Machine-learning estimates, not calculations

Task: estimate the ML-predicted HSE06 result for the Cr_i defect next to N substituting for O in corundum (Al2O3) (remark: shallow levels aren't counted).
Answer: energy of the -1/-2 transition above the valence band top 7.97 eV

Task: estimate the ML-predicted HSE06 result for a complex of one Ca atom in place of a host Si atom and a single Ge atom replacing Si at nearest-neighbour separation in α-quartz SiO2 (remark: shallow levels aren't counted).
Answer: position of the 0/-1 level above the VBM 2.53 eV

Q: What does ML-estimated HSE06 give for Mo on Zr's site next to Sb on Zr's site in monoclinic ZrO2 (remark: shallow levels aren't counted)?
A: The transition level above valence band (+3/+2) is 2.61 eV.

Task: estimate the surrogate HSE06 result for W at a site normally held by Hf immediately neighbouring an extra Fe atom between lattice sites in polar orthorhombic HfO2 (remark: shallow levels aren't counted).
Answer: thermodynamic charge transition level (+2/+1) from the valence band 3.24 eV

Task: estimate the estimated HSE06 result for the first-neighbour pair formed by W on the Ga sublattice and the F interstitial in wurtzite GaN (P63mc) (remark: shallow levels aren't counted).
Answer: +2/+1 level, VBM-referenced 1.62 eV